Calculated results with some random noise added

1. monoclinic HfO2, nearest-neighbor pair of a Li_i interstitial and lanthanum at a hafnium site: approximate HSE06 (remark: some electrons of La_Hf–Li_i(-1) may be the host's own; some electrons of La_Hf–Li_i(-2) may be the host's own) -1/-2 thermodynamic level (from VBM) 5.68 eV
2. α-Al2O3, nearest-neighbour configuration of an empty O lattice site and C occupying one Al site: approximate HSE06 (remark: a lower state of C_Al–v_O(+4) may be missing; C_Al–v_O(+4) may not be converged; C_Al–v_O(+3) may not be converged; C_Al–v_O can rearrange into a lower defect) +4/+3 charge-state transition energy above the VBM 0.17 eV
3. wurtzite AlN, vacancy of Al next to interstitial H: approximate HSE06 ε(0/-1) above the valence band maximum 1.83 eV